Estimated by a model fitted to DFT

1. Fm-3m NiSi2(110) on I4/mmm Gd2BiO2(001): ML-predicted r²SCAN+rVV10 work of separation 2.31 J/m2
2. P-3m1 SrMg2As2(10-11) on P63/mmc SrAgP(10-10): ML-predicted r²SCAN+rVV10 work of separation 0.82 J/m2
3. Fd-3m NdPt2(110) on Pnma CaZrO3(100): ML-predicted r²SCAN+rVV10 (remark: this method failed a lab check: work of separation) work of separation 1.78 J/m2
4. Cu15Si4 (110) [I-43d] deposited on Mo3Si (110) [Pm-3n]: ML-predicted r²SCAN+rVV10 work of separation 4.72 J/m2
5. Au(111) on CaTiO3(001) (orthorhombic perovskite structure): ML-predicted r²SCAN+rVV10 (remark: this method failed a lab check: a work of adhesion's change between two substrates) work of separation 0.71 J/m2
6. Ba3SnO (100) [Pm-3m] deposited on ZrRh3 (110) [Pm-3m]: ML-predicted r²SCAN+rVV10 work of separation 2.76 J/m2
7. Pd (100) [Fm-3m] deposited on RbHoS2 (10-14) [R-3m]: ML-predicted r²SCAN+rVV10 (remark: this method failed a lab check: work of separation) work of separation 1.53 J/m2
8. Hf (0001) [P63/mmc] deposited on MoSi2 (001) [I4/mmm]: ML-predicted r²SCAN+rVV10 work of separation 4.36 J/m2
9. Sr2NI (11-20) [R-3m] deposited on BaCl2 (001) [Pnma]: ML-predicted r²SCAN+rVV10 work of separation 0.56 J/m2
10. Ti2GaN (0001) [P63/mmc] deposited on TiSe (10-10) [P63/mmc]: ML-predicted r²SCAN+rVV10 work of separation 2.82 J/m2
11. Cu3Au (111) in contact with CoSi (001) (FeSi type): ML-predicted r²SCAN+rVV10 (remark: this method has passed no lab check, and failed one on pairs that react) work of separation 2.9 J/m2
12. Cmcm Pd3S(001) on Cmcm LaRh(001): ML-predicted r²SCAN+rVV10 work of separation 3.08 J/m2
13. Sb (0001) in contact with YF3 (111) (β-YF3 type): ML-predicted r²SCAN+rVV10 (remark: this method failed a lab check: a work of adhesion's change between two substrates) work of separation 0.28 J/m2
14. Fm-3m ErSb(100) on P6/mmm AlB2(10-12): ML-predicted r²SCAN+rVV10 work of separation 1.63 J/m2
15. Cmcm YGe3(010) on Pm-3m YbPd(111): ML-predicted r²SCAN+rVV10 work of separation 2.78 J/m2
16. IrO2 (100) [P42/mnm] deposited on AlP (110) [F-43m]: ML-predicted r²SCAN+rVV10 (remark: this method failed a lab check: work of separation) work of separation 2.6 J/m2
17. I4/mcm Ta2Si(211) on Pm-3m PaIr3(111): ML-predicted r²SCAN+rVV10 work of separation 4.42 J/m2
18. P21/m V2O5(001) on R-3m Ba2NF(0001): ML-predicted r²SCAN+rVV10 work of separation 1.13 J/m2
19. Pm-3m ScAl3(110) on P63/mmc BaAgSb(10-10): ML-predicted r²SCAN+rVV10 (remark: this method failed a lab check: work of separation) work of separation 1.1 J/m2
20. SrPd2 (111) [Fd-3m] deposited on Ga2O3 (01-12) [R-3c]: ML-predicted r²SCAN+rVV10 (remark: this method failed a lab check: work of separation) work of separation 1.56 J/m2
21. Al4C3 (0001) [R-3m] deposited on TlBiTe2 (0001) [R-3m]: ML-predicted r²SCAN+rVV10 work of separation 0.36 J/m2
22. SrPd2 (110) [Fd-3m] deposited on NaLuS2 (10-14) [R-3m]: ML-predicted r²SCAN+rVV10 (remark: this method failed a lab check: work of separation) work of separation 1.35 J/m2
23. Co (10-11) [P63/mmc] deposited on P (010) [Cmce]: ML-predicted r²SCAN+rVV10 (remark: this method failed a lab check: work of separation) work of separation 3.02 J/m2
24. Cu (001) in contact with HfSi2 (111) (C49 type): ML-predicted r²SCAN+rVV10 (remark: this method has passed no lab check, and failed one on pairs that react) work of separation 3.12 J/m2
25. Bi (01-15) [R-3m] deposited on Pt3Ge2 (100) [Pnma]: ML-predicted r²SCAN+rVV10 work of separation 1.77 J/m2
26. PaAs2 (001) [P4/nmm] deposited on Ti (0001) [P63/mmc]: ML-predicted r²SCAN+rVV10 work of separation 3.14 J/m2
27. NbB2 (0001) [P6/mmm] deposited on LuMg (100) [Pm-3m]: ML-predicted r²SCAN+rVV10 work of separation 4.59 J/m2
28. Hf2S (10-10) [P63/mmc] deposited on BaTiO3 (11-20) [R3m]: ML-predicted r²SCAN+rVV10 (remark: this method failed a lab check: work of separation) work of separation 1.21 J/m2
29. Rh (111) in contact with KCl (001) (rock salt type): ML-predicted r²SCAN+rVV10 (remark: this method failed a lab check: a work of adhesion's change between two substrates) work of separation 0.54 J/m2
30. CuGaTe2 (110) [I-42d] deposited on AuBr (001) [P42/ncm]: ML-predicted r²SCAN+rVV10 work of separation 0.21 J/m2
31. Ti5Se4 (110) [I4/m] deposited on V3Ge (110) [Pm-3n]: ML-predicted r²SCAN+rVV10 work of separation 2.67 J/m2
32. Ta5N6 (0001) [P63/mcm] deposited on FePd (101) [P4/mmm]: ML-predicted r²SCAN+rVV10 work of separation 2.77 J/m2